Learned estimates of DFT results for real and hypothetical materials:

Task: estimate the ML-r²SCAN+rVV10 result for a dilute Cr impurity in antimony (Sb) (R-3m).
Answer: heat of solution from its element 1.01 eV

Q: What does ML-r2SCAN give for a dilute Si impurity in indium (In) (Fm-3m)?
A: The heat of solution from its element is 1.23 eV.